Estimates for ideal, clean interfaces

{"formula": "orthorhombic perovskite CaMnO3(010) covered by pyrochlore Bi2Ir2O7(100)", "xc": "ML-predicted r2SCAN+rVV10", "remark": "this method failed a lab check: work of separation", "ideal work of separation (W_sep) [J m-2]": 1.59}
{"formula": "cubic LiBr(100) covered by orthorhombic ScGe2(010)", "xc": "ML-predicted r2SCAN+rVV10", "remark": "this method failed a lab check: work of separation", "ideal work of separation (W_sep) [J m-2]": 0.93}
{"formula": "P-6m2 WN(0001) on Pa-3 MgTe2(100)", "xc": "ML-predicted r2SCAN+rVV10", "remark": "this method failed a lab check: work of separation", "ideal work of separation (W_sep) [J m-2]": 2.11}
{"formula": "cubic Xe(100) covered by trigonal ZrS2(0001)", "xc": "ML-predicted r2SCAN+rVV10", "ideal work of separation (W_sep) [J m-2]": 0.14}
{"formula": "cubic PbTiO3(100) covered by orthorhombic GdScO3(100)", "xc": "ML-predicted r2SCAN+rVV10", "ideal work of separation (W_sep) [J m-2]": 2.17}
{"formula": "α-Ga(001) covered by tetragonal YSi2(101)", "xc": "ML-predicted r2SCAN+rVV10", "ideal work of separation (W_sep) [J m-2]": 1.59}
{"formula": "orthorhombic K2SO4(100) covered by rhombohedral PdCoO2(0001)", "xc": "ML-predicted r2SCAN+rVV10", "remark": "this method failed a lab check: work of separation", "ideal work of separation (W_sep) [J m-2]": 0.54}
{"formula": "cubic Ca(100) covered by cubic V3Si(110)", "xc": "ML-predicted r2SCAN+rVV10", "ideal work of separation (W_sep) [J m-2]": 2.24}
{"formula": "cubic InP(111)A covered by cubic AgBr(111)", "xc": "ML-predicted r2SCAN+rVV10", "ideal work of separation (W_sep) [J m-2]": 1.08}
{"formula": "Pm-3m FeRh(100) on Ia-3 AgSbF6(100)", "xc": "ML-predicted r2SCAN+rVV10", "remark": "this method failed a lab check: work of separation", "ideal work of separation (W_sep) [J m-2]": 2.66}
{"formula": "tetragonal Nb5Te4(110) covered by tetragonal Co2B(211)", "xc": "ML-predicted r2SCAN+rVV10", "ideal work of separation (W_sep) [J m-2]": 1.89}
{"formula": "trigonal MgAl2C2(0001) covered by hexagonal NbN(10-10)", "xc": "ML-predicted r2SCAN+rVV10", "remark": "this method failed a lab check: work of separation", "ideal work of separation (W_sep) [J m-2]": 1.82}
{"formula": "cubic TaC(100) covered by hexagonal Mg(10-10)", "xc": "ML-predicted r2SCAN+rVV10", "ideal work of separation (W_sep) [J m-2]": 1.56}
{"formula": "trigonal BaMg2As2(10-11) covered by orthorhombic NiGe(001)", "xc": "ML-predicted r2SCAN+rVV10", "remark": "this method failed a lab check: work of separation", "ideal work of separation (W_sep) [J m-2]": 0.98}
{"formula": "hexagonal SrPd5(0001) covered by tetragonal Pt3Ge(211)", "xc": "ML-predicted r2SCAN+rVV10", "ideal work of separation (W_sep) [J m-2]": 3.3}
{"formula": "tetragonal Cu2HgGeS4(001) covered by B1 LiF(100)", "xc": "ML-predicted r2SCAN+rVV10", "ideal work of separation (W_sep) [J m-2]": 0.28}